Estimated by a model fitted to DFT

crystal; symmetry; case; method; migration barrier [eV]
TiN; Fm-3m; In migration by the vacancy mechanism, rock-salt, on N's site, paired with a vacancy of N; ML-predicted r²SCAN; 3.88
hexagonal tungsten disulfide; P6₃/mmc, hexagonal; Teᵢ migration, bulk 2H, net charge 0; ML-predicted r²SCAN; 1.06
hexagonal silicon carbide; P6₃mc, hexagonal; Niᵢ migration, 4H, doubly positive; ML-predicted r²SCAN; 2.38
ZnTe; F-43m; Ge migration by the interstitial mechanism, zinc-blende, charge +4; ML-r²SCAN; 1.29
cubic gallium arsenide; F4̄3m, cubic; interstitial vanadium diffusion, zinc-blende, singly positive; estimated r²SCAN; 0.95
cubic magnesium oxide; Fm3̄m, cubic; Mg-vacancy-assisted migration of Mg-site Sn, rock-salt, doubly negative; ML-estimated r²SCAN; 2.43
monoclinic gallium(III) oxide; C2/m, monoclinic; Feᵢ migration, β-phase, net charge +4; surrogate r²SCAN; 0.94
AlAs; F-43m; Be migration by the interstitial mechanism, zinc-blende, charge +2; ML-predicted HSE; 0.59
cubic gallium phosphide; F4̄3m, cubic; interstitial vanadium diffusion, zinc-blende, singly positive; ML-predicted r²SCAN; 1.07
hexagonal zinc oxide; P6₃mc, hexagonal; Heᵢ migration, wurtzite, doubly positive; ML-estimated HSE; 1.17
cubic silicon; Fd3̄m, cubic; Si-vacancy-assisted migration of Si-site Ti, diamond-cubic, singly positive; ML-estimated r²SCAN; 1.87
hexagonal beryllium oxide; P6₃mc, hexagonal; Asᵢ migration, wurtzite, singly positive; estimated r²SCAN; 1.08